Rough figures, taken from calculations and perturbed at random.

Note on the Si-Ti pair (Si_{Hf}–Ti_{Hf}) in polar orthorhombic HfO₂ (Pca2₁) (remark: the host may rearrange around Si_Hf–Ti_Hf(+2)): double donor level (2+/+) above Ev with approximate hybrid DFT (HSE06) is about 0.7 eV.
Entry for Sc replacing Ga or In at the interface of In₀.₂₅Ga₀.₇₅As grown on GaAs(001) (0.78×10¹⁴ per cm²): approximate DFT (r2SCAN) ΔE_seg (GaAs bulk → interface) = about -0.23 eV.
[approximate hybrid DFT (HSE06)] The complex binding energy (positive means attraction) for N_{O}⁴⁺ + Sn_{In}⁺ → (N_{O}-Sn_{In})⁵⁺ for N on O's site next to Sn on In's site in bixbyite In2O3 (Ia-3) (remark: N_O–Sn_In(+5) has rearranged away from the named sites; the host may rearrange around N_O–Sn_In(+5); N_O–Sn_In(+5) may not be converged) is about -1.37 eV.
Evaluating the hole injection barrier for orthorhombic YFeO₃(100) covered by cubic CoSi₂(110) (remark: this method failed a lab check: a barrier's change between two metals on one substrate) with approximate r2SCAN+rVV10 with HSE06 band edges gives 1.91 eV.
At the approximate DFT (r2SCAN) level, the activation energy for diffusion (Ea) for vanadium migration by the vacancy mechanism in Ta (Im-3m, bcc, on Ta's site, paired with a vacancy of Ta) is 3.8 eV.
For the complex binding energy (positive means attraction) for p-type limit, EF = Ev for the N-vacancy pair (N_{Te}–v_{Te}) in zinc-blende ZnTe (remark: N_Te–v_Te can rearrange into a lower defect; v_Te can rearrange into a lower defect), the approximate hybrid DFT (HSE06) value is about 0.7 eV.
For the ideal work of separation with unrelaxed surfaces for crystalline VC on amorphous ZrO2 with 4.5 O/nm² between them (remark: a learned potential made the glass), the approximate DFT (r2SCAN) value is about 3.27 J/m².
For the migration barrier in the (0 0 1) plane for vacancy-assisted diffusion of substitutional Ge on Si sites in 4H-SiC (charge state -2, unpaired electrons: 2), the approximate DFT (r2SCAN) value is 2.72 eV.
The approximate hybrid DFT (HSE06) number for the complex binding energy (positive means attraction) for neutral defects of the Y-vacancy pair (Y_{Sn}–v_{O}) in romarchite (SnO) (remark: Y_Sn–v_O(+1) has rearranged away from the named sites) is 0.7 eV.
